## Ca6Bi5Te (C2/m)
ML-r2SCAN+rVV10 results
bulk modulus B: 38 GPa

## non-crystalline silicon lanthanum oxynitride (Si0.74La0.26O1.034N0.557)
ML-HSE06 results
remark: a learned potential made the glass
predicted bandgap energy with band tails included: 4.4 eV

## C18Ca6F5Sb3Te6 (Cm)
ML-r2SCAN+rVV10 results
predicted band-gap energy: 0.0 eV

## Be3La6N7Si2Ta3 (P3m1)
ML-r2SCAN results
enthalpy of formation: -1.2 eV per atom